These calculated values have been blurred a little, so none is exact

| compound | symmetry | system | functional | remark | result |
|---|---|---|---|---|---|
| alpha-quartz SiO2 | P3221 | Zr_Si substitutional defect with one Hf atom in place of a host Si atom as its nearest neighbour | approximate HSE06 | - | binding energy, neutral complex from neutral partners -0.14 eV |
| monoclinic HfO2 | - | Sc on Hf moving with a neighbouring V_Hf with charge -5 | approximate r2SCAN | The guest and the vacancy have formal charges of one sign, so they may repel, and be kept together only by the definition | migration barrier (along [0 0 1]) 2.42 eV |
| 4H-SiC | - | Ti on Si's site next to interstitial N | approximate HSE06 | Ti_Si–N_i can rearrange into a lower defect | 0/-1 ionization level above the VBM 1.72 eV |
| wurtzite GaN | P63mc | nearest-neighbour pair of a single Ga interstitial and As substituting for N | approximate HSE06 | - | binding energy (Fermi level at mid-gap) 1.41 eV |
| α-Al2O3 | - | carbon replacing an aluminum atom paired with silicon in place of one aluminum atom | approximate HSE06 | the host may rearrange around C_Al(-2) | binding energy for C_Al(-2) + Si_Al(+1) → C_Al–Si_Al(-1) 1.13 eV |
| bixbyite In2O3 | Ia-3 | empty In lattice site as a nearest neighbour of one Mo atom in place of a host In atom | approximate HSE06 | the host may rearrange around Mo_In–v_In(+3); v_In(+2) can rearrange into a lower defect; the host may rearrange around v_In(+2) | binding energy evaluated at the host's own trapped hole's level 0.06 eV |
| monoclinic ZrO2 | - | complex of Sc substituting for Zr and Ti on the Zr sublattice at nearest-neighbour separation | approximate HSE06 | - | energy lowering upon pairing, Sc_Zr(0) + Ti_Zr(0) → Sc_Zr–Ti_Zr(0) 0.06 eV |
| GaP | - | -3 state of B(Ga) diffusing via V(Ga), zinc-blende | approximate r2SCAN | The lowest form's or the saddle's largest moves, in the smaller cell and then in HSE06, add up to over 0.8 Å, so HSE06's value is less sure | migration barrier (in all three dimensions) 2.94 eV |
| zircon-type HfSiO4 | - | F in place of one O atom next to a vacancy on the O site | approximate HSE06 | - | equilibrium binding energy at mid-gap 0.7 eV |
| zinc-blende InP | - | Cl atom at an interstitial site, q = +1 | approximate r2SCAN | - | diffusion barrier (in all three dimensions) 0.97 eV |
| periclase (MgO) | - | Li substituting for Mg in the first coordination shell of the N_O substitutional defect | approximate HSE06 | - | binding energy (positive if they attract) (Fermi level at mid-gap) -0.72 eV |
| InGaZnO4 | P2/m | N-on-O substitution next to a single H interstitial, an ordered alloy | approximate HSE06 | N_O–H_i(+5) may not be converged; N_O(+4) may not be converged | stabilization energy of the pair in N_O(+4) + H_i(+1) → N_O–H_i(+5) -1.25 eV |
| diamond cubic Si | Fd-3m | Al substituting for Si next to Al occupying one Si site | approximate HSE06 | - | binding energy with the Fermi level at the valence band's top 0.51 eV |
| zinc-blende CdTe | - | interstitially diffusing Br in charge state -1 | approximate r2SCAN | - | migration barrier (in all three dimensions) 1.25 eV |
| zinc-blende GaSb | - | Si_Ga + V_Ga complex [-2] | approximate r2SCAN | - | long-range migration barrier (in all three dimensions) 1.44 eV |
| β-Ga2O3 | C2/m | complex of substitutional C on the O sublattice and a Si atom occupying a Ga site | approximate HSE06 | C_O–Si_Ga(+5) may not be converged | CBM-referenced depth of ε(+5/+1) 2.29 eV |
| 2H-MoS2 | - | nearest-neighbour pair of a vacant Mo site and the F-on-S substitution | approximate HSE06 | - | -1/-2 level relative to the VBM 0.47 eV |
| 2H-AlN | - | 1NN complex of the Ge_Al substitutional defect with the Li_Al substitutional defect | approximate HSE06 | - | binding energy (positive if they attract) (Ge_Al(+1) + Li_Al(-1) → Ge_Al–Li_Al(0)) 1.13 eV |
| germanium | - | As on Ge's site next to Sb on Ge's site | approximate HSE06 | - | transition level above valence band (+2/0) -0.09 eV |
| hexagonal La2O3 | P-3m1 | one O atom in an interstitial position with the Y_La substitutional defect as its nearest neighbour | approximate HSE06 | - | binding energy (Fermi level at mid-gap) 0.15 eV |
| tetragonal SrTiO3 | - | Sc substituting for Ti next to Mg substituting for Ti | approximate HSE06 | sensitive to the host's soft mode; the perfect host can distort, which the reference lacks; Mg_Ti–Sc_Ti(0) has rearranged away from the named sites; the host may rearrange around Mg_Ti–Sc_Ti(0); the host may rearrange around Mg_Ti(0) | binding energy for Mg_Ti(0) + Sc_Ti(-1) + h⁺ → Mg_Ti–Sc_Ti(0) 0.04 eV |
| wurtzite BeO | - | vacancy of O next to a vacancy of O | approximate HSE06 | - | transition level above valence band (-1/-2) 7.67 eV |